ML-r2SCAN meta-GGA gives Ba6Co6Si2Ge6Sb (space group Cm, No. 8) an imaginary part of the interband dielectric function at 1 eV of 21.

ML-r2SCAN meta-GGA predicts that Sc2Cu4Ni5 (space group Fmmm) has an imaginary part of the interband dielectric function at 1 eV of 46.

ML-r2SCAN meta-GGA predicts that Y3Zr2Cu3 (space group Immm, No. 71) has an imaginary part of the interband dielectric function at 1 eV of 35.

ML-r2SCAN meta-GGA predicts that Ti2Cu5Ge (space group Pbam, No. 55) has an imaginary part of the interband dielectric function at 1 eV of 35.